Source of all values: a machine-learned model estimating the named method's output, not calculations or measurements. Some random noise has been added.

Surrogate HSE association energy (neutral pair from neutral constituents, positive means attraction) for a molybdenum–fluorine defect pair (Moᵢ–F_O) in rutile titanium dioxide: -0.24 eV.
The surrogate HSE value of the neutral complex binding energy for the first-neighbour pair formed by the Ta adatom and As at a site normally held by Mo in monolayer MoSe2 is 3.22 eV.
With exchange and correlation described by surrogate HSE, the E<sub>bind</sub> for neutral pair from neutral constituents (> 0 is attractive) for a vacancy of Zn next to interstitial Pt in zinc-blende ZnS (F-43m) is 5.03 eV.
Surrogate HSE association energy for neutral pair from neutral constituents (energy released on pairing) for a complex of a Cr substitutional on Be and a Cr substitutional on Be (Cr_Be–Cr_Be) in wurtzite BeO (No. 186): 1.6 eV.
Modelling zirconium-site beryllium paired with oxygen-site nitrogen in monoclinic zirconium dioxide with surrogate HSE, one finds that the E<sub>b</sub> for neutral pair from neutral constituents (positive means attraction) is 0.6 eV.
The predicted association energy (isolated defects minus complex) for neutral defects for the iron–antimony complex (Fe(i)–Sb(O)) in bromellite (BeO), using surrogate HSE, is 4.9 eV.
Surrogate HSE complex binding energy (> 0 is attractive) for neutral pair from neutral constituents for F on N's site next to Zr on B's site in h-BN (P63/mmc): 4.3 eV.
Turning to the iron-platinum pair (Fe_Zn–Ptᵢ) in wurtzite zinc(II) oxide (#186), the surrogate HSE binding energy of the complex (energy cost of separating the pair) for neutral defects amounts to 1.40 eV.
Note that the surrogate HSE binding energy (neutral pair from neutral constituents, energy released on pairing) for Ca-site vanadium adjacent to Ca-site Ti in fluorite calcium difluoride is about 0.5 eV.
Density functional theory with surrogate HSE puts the binding energy E$_b$ (isolated defects minus complex) for neutral pair from neutral constituents for F on N's site next to Ta on B's site in BN (F-43m) at about 0.6 eV.
For a pair made of the palladium interstitial and the iron interstitial (Pd(i)–Fe(i)) in zinc-blende InP (F-43m), the binding energy E_b (neutral pair from neutral constituents, energy cost of separating the pair) expected from surrogate HSE is 1.1 eV.
